We used a machine-learned model to estimate what the named method would give for every value below; these are not calculations or measurements. Some random noise has been added.

For P on O's site next to Si on Cu's site in Cu2O (Pn-3m), estimated HSE gives the E_bind (isolated defects minus complex) for neutral defects as 1.3 eV.
Entry for In on Al's site next to In on Al's site in α-Al2O3 (R-3c): estimated HSE complex binding energy for neutral pair from neutral constituents (> 0 is attractive) = 0.7 eV.
In the case of Ca at the Ge position paired with the Si vacancy (Ca_Ge–V_Si) in zinc-blende Si₀.₅Ge₀.₅ (F4̄3m, ordered alloy structure), the complex binding energy (energy cost of separating the pair) for neutral defects from estimated HSE is 3.28 eV.
The predicted binding energy (positive if they attract) (between neutral defects) for tantalum incorporated on the tin sublattice neighboring tantalum incorporated on the tin sublattice in α-tin monoxide (P4/nmm), using estimated HSE, is 0.2 eV.
In the case of a single Sb atom replacing Ge at the plane of contact between BaSi (relaxed from COD 2311051) and Ge(111) (remark: an idealized interface), the interfacial dopant segregation energy from estimated r²SCAN is about -1.7 eV.
With estimated HSE, the pair binding energy for neutral defects (energy cost of separating the pair) for Au replacing Ge paired with interstitial Hf in zinc-blende Si0.5Ge0.5 (F-43m, an ordered alloy) is 1.9 eV.
The table lists the estimated HSE binding energy (positive if they attract) (between neutral defects) for the complex formed by a H atom occupying a Ge lattice site and Al at an interstitial site in zinc-blende Si0.5Ge0.5 (F-43m, no. 216, an ordered alloy) as 4.4 eV.
For P on Ge's site next to interstitial Li in diamond-cubic Ge (Fd-3m), the estimated HSE binding energy (positive if they attract) (between neutral defects) is 0.57 eV.
If you need the E_b (neutral defects, positive if bound) for an antimony substitutional on nitrogen paired with a phosphorus substitutional on nitrogen (Sb_N–P_N) in beta-silicon nitride, estimated HSE gives 0.8 eV.
We report the estimated r²SCAN segregation energy (best interface site versus semiconductor bulk, negative values favour pile-up) for the vanadium interstitial at the buried interface of Sc₀.₆La₀.₄O₁.₅-covered Si(100) (remark: an idealized interface; a learned potential made the glass) as -2.7 eV.
System: interstitial Ni next to interstitial Zn in wurtzite GaN (P63mc); functional: estimated HSE; binding energy (positive if they attract) (between neutral defects): 1.6 eV.
Within the estimated HSE approximation, the binding energy of the complex for neutral pair from neutral constituents (> 0 is attractive) for the complex formed by a substitutional Ca dopant and a substitutional Nb dopant in diamond cubic Si takes the value 3.6 eV.
The binding energy of the complex for neutral defects (positive means attraction) that estimated HSE assigns to H on Si's site next to Ni on Si's site in zinc-blende SiGe (F-43m, an ordered alloy) is about 0.6 eV.
The estimated HSE binding energy for neutral defects (positive = bound) for the (V_Al–Mn_i) defect complex in wurtzite AlN is about 10.13 eV.
In the estimated r2SCAN+rVV10 description of the interface between Ta(110) and TiN(001) containing H at a coverage of 0.83 ML (remark: this method has passed no lab check, and failed one on pairs that react), the relaxed work of separation (cost per unit area of detaching the film, with the impurity on the more favourable face) is 1.4 J m-2.
